{"compound": "AuNpO5", "space_group": "P-1", "method": "ML-DFT (r2SCAN)", "me* [m₀]": 2.2}
{"compound": "tetragonal SiTe2", "space_group": "I-42d", "system": "arsenic atom occupying a tellurium lattice site (As_Te)", "method": "an ML model of the study of a defect (r2SCAN, against HSE06's band edges)", "remark": "further charges may be stable", "defect formation energy E_f (EF at midgap, most favorable chemical potentials) [eV]": 0.8}
{"compound": "Hf2ZrAlN", "space_group": "Cm", "method": "ML-DFT (r2SCAN)", "ΔHf [eV/atom]": -1.0}
{"compound": "CaV2O6", "space_group": "C2/m", "system": "Ca migration by the interstitial mechanism, charge: 2, path: the easiest", "method": "ML-r2SCAN on a learned potential's paths", "migration barrier [eV]": 0.6}
{"compound": "trigonal Cs3Nb5O14", "space_group": "P31m", "method": "ML-DFT (r2SCAN)", "estimated VBM–CBM gap [eV]": 3.2}
{"compound": "rhombohedral AgAu3S2", "space_group": "R-3m", "system": "for T = 300 K", "method": "ML-r2SCAN+rVV10", "lattice contribution to thermal conductivity in the isotopically pure limit [W/mK]": 1.1}
{"compound": "triclinic C11H8Cl2N2OS", "space_group": "P-1", "system": "diffusion of interstitial sulfur, ion charge: 2, path: the easiest", "method": "ML-r2SCAN on a learned potential's paths", "migration barrier [eV]": 0.7}
{"compound": "tetragonal La2Ni4Ga3Sn", "space_group": "P-4m2", "method": "ML-DFT (r2SCAN)", "K0 [GPa]": 105}
{"compound": "SVTe", "space_group": "R-3m", "method": "ML-r2SCAN+rVV10", "rigidity modulus [GPa]": 20}
{"compound": "hexagonal NiIn2Sb3", "space_group": "P-6m2", "method": "ML-r2SCAN+rVV10", "ΔHf [eV/atom]": -0.1}
{"compound": "Bi (0001)/ThO2 (111) interface", "method": "ML-r2SCAN+rVV10 with HSE06 band edges", "Ec − EF at the interface [eV]": 3.1}
{"compound": "Pd (111)–ML Sb2Te3 interface", "method": "ML-r2SCAN+rVV10", "work of adhesion W_adh for rigid separation [J/m2]": 1.9}